ML-r²SCAN predicts that the lanthanum–vanadium anti-site defect pair in LaVBi2O7 in C2/c (charge: 0) has an energy cost of swapping two nearby atoms of 3.16 eV.